Properties predicted by machine learning for real and hypothetical materials (not simulated directly).

Task: estimate the ML-r²SCAN+rVV10 result for ordered Mg0.5Cd0.5Se in P3m1.
Answer: hole eff. mass 1.16 m_0

Task: estimate the ML-r²SCAN+U result for MgVO3 in Cmcm.
Answer: hole eff. mass 13.5 m_0

Task: estimate the ML-r²SCAN+rVV10 result for In3Si2P3S14 in P1.
Answer: hole eff. mass 2.30 m_0

Task: estimate the ML-r²SCAN+rVV10 result for Tb7FeI12 in R-3.
Answer: hole eff. mass 2.47 m_0

Task: estimate the ML-r²SCAN+rVV10 result for K3Y2SbSe6 in C2/m.
Answer: hole eff. mass 1.86 m_0

Q: What does ML-r²SCAN+rVV10 give for Tl2ScCeSe4 in P2/m?
A: The hole eff. mass is 14.6 m_0.

Task: estimate the ML-r²SCAN+U result for Sm3FeB2O9 in Ia-3d.
Answer: hole eff. mass 2.98 m_0

Task: estimate the ML-r²SCAN+rVV10 result for Ba2CaAs2 in C2.
Answer: hole eff. mass 1.09 m_0

Task: estimate the ML-r²SCAN+rVV10 result for In3SbO6 in P21/m.
Answer: hole eff. mass 3.13 m_0

Task: estimate the ML-r²SCAN+rVV10 result for FrAg2NbSe4 in I-42m.
Answer: hole eff. mass 0.74 m_0

Task: estimate the ML-r²SCAN+rVV10 result for C4H4N8O2 in P21/c.
Answer: hole eff. mass 6.3 m_0

Task: estimate the ML-r²SCAN+rVV10 result for MgCd2As2 in Ibca.
Answer: hole eff. mass 0.45 m_0